The numbers that follow are not calculations or measurements: all are machine-learned estimates of what the specified method would give. Some random noise has been added.

Based on ML-estimated HSE06, the vacancy-dopant cluster binding energy (amount by which the neutral cluster lies below all its isolated neutral parts) for the SiSb3V complex in α-Ge is estimated at 4.3 eV.
The value we adopt for the ML-estimated r2SCAN bulk-to-interface transfer energy (dopant energy at the best interface site minus that in the semiconductor) of the Ge_Si substitutional defect at the LaSe/Si(111) interface (remark: an idealized interface) is about -0.06 eV.
At the ML-estimated HSE06 level, the binding energy (positive if they attract) (between neutral defects) for Li on Ge's site next to vanadium on Ge's site in zinc-blende SiGe (F-43m, an ordered alloy) is 1.5 eV.
For the Pd(001)/Al$_{2}$O$_{3}$(11$\bar{2}$0) (corundum type) interface with 0.89 ML of Cl (remark: not checked against measurements), we find the ML-estimated r2SCAN relaxed adhesion energy (work per area to split the interface, minimized over which surface keeps the impurity) to be 0.3 J/m².
The ML-estimated r²SCAN+rVV10 functional places the work of adhesion (energy per area to part the interface into relaxed surfaces, leaving the impurity where the energy is lower) for the Sn(100)/MnP-type PtSi(111) interface with O at 3.8 atoms per nm² (remark: this method has passed no lab check, and failed one on pairs that react) at 1.7 J/m².
ML-estimated HSE06 predicts the binding energy E_b for neutral defects (positive = bound) for bromine incorporated on the oxygen sublattice complexed with gallium incorporated on the beryllium sublattice in wurtzite beryllia to be 0.45 eV.
Result for a vacancy–Mn defect pair (Vac_{B}–Mn_{i}) in hexagonal BN, ML-estimated HSE06 level, binding energy (positive if they attract) (between neutral defects): about 8.1 eV.
Within the ML-estimated r²SCAN+rVV10 approximation, the impurity-modified work of separation for Bi(0001) on MnP-type NiGe(011) with 8.4 atoms of P per square nanometre between them (remark: this method has passed no lab check, and failed one on pairs that react) takes the value 0.38 J/m².
If ML-estimated HSE06 is used for the vacancy-calcium pair (Va_O–Ca_In) in bixbyite indium(III) oxide, the resulting Eb for neutral defects (> 0 is attractive) is about 3.0 eV.
The entry for the Ni(001)-on-Al$_{2}$O$_{3}$(11$\bar{2}$0) (corundum type) interface carrying 9.8e14 atoms/cm² of Mg (remark: not checked against measurements) records the ML-estimated r2SCAN relaxed work of separation (impurity left on the energetically preferred surface) as about 1.1 J/m².
The short answer is that the ML-estimated r2SCAN segregation energy (minimum dopant energy over interface sites minus its energy within the semiconductor) for the B interstitial at an interface site in the GdSi/Ge(110) stack (remark: an idealized interface) is about -3.5 eV.
Checked the ML-estimated r²SCAN+rVV10 interfacial work of separation (both surfaces relaxed, impurity retained by the one that binds it more strongly) for the interface between Au(111) and TiO2-terminated cubic perovskite-type SrTiO$_{3}$(001) containing N at a coverage of 0.17 ML (remark: this method failed a lab check: a work of adhesion's change between two substrates) and got about 0.9 J/m².
